Estimates, from a fitted model

# ML-estimated lattice parameter a [Å]; ML-estimated heat of formation [eV/atom]; ML-estimated bulk modulus B [GPa]
Li$_{2}$AgSi (R-3m, rhombohedral): 5.820, -0.25, 60
ErBAl$_{3}$ (Pm-3m, cubic): 4.529, -0.38, 99
Ba$_{0.387}$Eu$_{0.5557}$Bi$_{0.0483}$TiO$_{2.95}$ (Pm-3m, cubic): 3.944, -3.40, 169
TlBaN$_{3}$O$_{6}$ (R3, rhombohedral): 8.15, -0.87, 30.9
DyFeAsO (P4/nmm, tetragonal): 3.865, -1.96, 100
CeIr4Si12 (Im-3): 7.95, -0.56, 167
VCo2In (Fm-3m): 6.035, -0.08, 176
BaRbH$_{3}$ (Pm-3m, cubic): 4.973, -0.47, 17.4
Na$_{2}$Zn$_{3}$SiAs$_{4}$ (P-3m1, trigonal): 4.366, -0.42, 46.4
Mn2CdCu2S2O2 (I4/mmm): 3.850, -1.07, 87
Pr$_{5}$Os$_{5}$Ir$_{12}$Pd$_{4}$Ge$_{6}$ (P4/mmm, tetragonal): 5.533, -0.52, 199
BaRh$_{5}$ (P6/mmm, hexagonal): 5.314, -0.06, 143
Mg3Rh20N6 (Fm-3m): 6.31, -0.13, 215
EuHO (Fm-3m): 5.031, -2.14, 59
ErMg$_{2}$Mn$_{9}$ (P6$_{3}$/mmc, hexagonal): 6.70, -0.06, 89
HoMn$_{6}$Ge$_{4.5}$Sn$_{0.5}$Ga (P6/mmm, hexagonal): 5.113, -0.32, 112